Surrogate-model predictions for known or invented materials.

[ML-r2SCAN+rVV10 with HSE06 band edges] Im-3m Na(110) on Fd-3m La2Zr2O7(110) (remark: this method failed a lab check): electron Schottky barrier = 1.07 eV
[ML-r²SCAN] Sr2VO4Br in Pbcm (remark: without LO-TO splitting): maximum zone-center phonon frequency (no LO-TO splitting) = 907 1/cm